Machine-learning estimates, not calculations

Q: What does ML-r²SCAN+rVV10 give for PrH2(110) grown on LiPb(11-20)?
A: The work of separation (WoS) is 0.94 J/m².

Task: estimate the ML-r²SCAN+rVV10 result for V3B2(100) grown on ZnPdF6(01-12) (remark: this method failed a lab check: work of separation).
Answer: work of separation (WoS) 5.21 J/m²

Task: estimate the ML-r²SCAN+rVV10 result for RuO2(110) grown on ZnTe(100) (remark: this method failed a lab check: work of separation).
Answer: work of separation (WoS) 0.97 J/m²

Q: What does ML-r²SCAN+rVV10 give for the W5Si3-type W5Si3(101)/Nb(110) interface (remark: this method has passed no lab check, and failed one on pairs that react)?
A: The interfacial cleavage energy is 4.44 J/m².

Q: What does ML-r²SCAN+rVV10 give for Pnma BaCu2S2(001) on Pnma MoO3(100)?
A: The work of separation (WoS) is 0.88 J/m².

Q: What does ML-r²SCAN+rVV10 give for Au(100) grown on SrCl2(110) (remark: this method failed a lab check: work of separation)?
A: The work of separation (WoS) is 0.53 J/m².

Task: estimate the ML-r²SCAN+rVV10 result for Pnma Ni2Ge(101) on P6/mmm YGa2(10-11).
Answer: work of separation (WoS) 2.64 J/m²

Task: estimate the ML-r²SCAN+rVV10 result for Fm-3m InTe(111) on P63/m Si3N4(10-10) (remark: this method failed a lab check: work of separation).
Answer: work of separation (WoS) 1.61 J/m²